Machine-learning estimates for possibly hypothetical materials (not simulated directly)

[ML-hybrid DFT (HSE06)] Ce2HfZrSeSO5 (I4/mmm, tetragonal): estimated direct band gap = 2.26 eV
[ML-DFT (r2SCAN)] La3In2Ga2 intermetallic (C2/m, monoclinic): interband contribution to ε2 at 0.5 eV = 43.1